These calculated values have been blurred a little, so none is exact.

When a SnS2/In2Se3-oct van der Waals heterostructure (remark: this method failed a lab check: barrier for holes) is treated with approximate r2SCAN+rVV10 with HSE06 band edges, the hole barrier from the lower sheet into the upper is 0.59 eV.
Our approximate r2SCAN+rVV10 with HSE06 band edges estimate of the hole barrier from the lower sheet into the upper for an InSe/HfNBr van der Waals heterostructure (remark: this method failed a lab check: barrier for holes) is about 0.25 eV.
In approximate r2SCAN+rVV10 with HSE06 band edges, the hole barrier from the lower sheet into the upper associated with MoSTe on WSeTe (remark: this method failed a lab check: barrier for holes) is 0.3 eV.
The hole barrier from the lower sheet into the upper for a WTeSe/BiTeI van der Waals heterostructure (remark: this method failed a lab check: barrier for holes), according to approximate r2SCAN+rVV10 with HSE06 band edges, is -0.92 eV.
For reference, the approximate r2SCAN+rVV10 with HSE06 band edges hole barrier from the lower sheet into the upper for a GaS/W0.25Mo0.75Se2 van der Waals heterostructure (remark: this method failed a lab check: barrier for holes) is about 1.24 eV.
Next is a CdCl2/SrFI van der Waals heterostructure (remark: this method failed a lab check: barrier for holes), where approximate r2SCAN+rVV10 with HSE06 band edges puts the hole barrier from the lower sheet into the upper at 1.68 eV.
Approximate r2SCAN+rVV10 with HSE06 band edges puts the hole barrier from the lower sheet into the upper for ZrNI on ZrNCl (remark: this method failed a lab check: barrier for holes) at about -2.2 eV.
Question: For a PtTe2/MoSTe van der Waals heterostructure (remark: this method failed a lab check: barrier for holes), what is the hole barrier from the lower sheet into the upper in approximate r2SCAN+rVV10 with HSE06 band edges? Answer: -0.59 eV.
Method: approximate r2SCAN+rVV10 with HSE06 band edges; property: hole barrier from the lower sheet into the upper; structure: a SnSe2/PbI2 van der Waals heterostructure (remark: this method failed a lab check: barrier for holes); value: -0.4 eV.
If you need the hole barrier from the lower sheet into the upper for a MoSe2/SiH van der Waals heterostructure (remark: this method failed a lab check: barrier for holes), approximate r2SCAN+rVV10 with HSE06 band edges gives 0.59 eV.
For the hole barrier from the lower sheet into the upper for a SnS/WTeS van der Waals heterostructure (remark: this method failed a lab check: barrier for holes), the approximate r2SCAN+rVV10 with HSE06 band edges value is -0.71 eV.
For a system consisting of a CdPSe3/In2Se3-oct van der Waals heterostructure (remark: this method failed a lab check: barrier for holes), the approximate r2SCAN+rVV10 with HSE06 band edges hole barrier from the lower sheet into the upper is -0.5 eV.
For a PtTeSe/phosphorene van der Waals heterostructure (remark: this method failed a lab check: barrier for holes), the hole barrier from the lower sheet into the upper expected from approximate r2SCAN+rVV10 with HSE06 band edges is about 0.68 eV.
With approximate r2SCAN+rVV10 with HSE06 band edges, the hole barrier from the lower sheet into the upper for a MoO3/HfSe3 van der Waals heterostructure (remark: unreliable, as it has next to no gap; this method failed a lab check: barrier for holes) is 2.29 eV.
The value we adopt for the approximate r2SCAN+rVV10 with HSE06 band edges hole barrier from the lower sheet into the upper of a ZrSe2/In2Se3-oct van der Waals heterostructure (remark: this method failed a lab check: barrier for holes) is about -1.01 eV.
The entry for a HfS2/WTeS van der Waals heterostructure (remark: this method failed a lab check: barrier for holes) records the approximate r2SCAN+rVV10 with HSE06 band edges hole barrier from the lower sheet into the upper as 1.21 eV.
